# Learned estimates of DFT results for materials that may not exist

With ML-r2SCAN, we obtain for LaC3O4F7 in Pm a mean electron mass of 36 electron masses.
Calculations on Sr12InGa3Te9Se8 in Pmn21 with ML-HSEsol yield a static permittivity of 14.
Calculations on AlP0.5Sb0.5/ZnS0.625Te0.375 on InP(110) with ML-HSE06+SOC (remark: this method failed a lab check) yield an electron barrier from the first layer into the second of -0.3 eV.
With ML-r2SCAN+rVV10, we obtain for Sr5Al2CdAs6 in Cmc2_1 a hole mass of 0.7 m_e.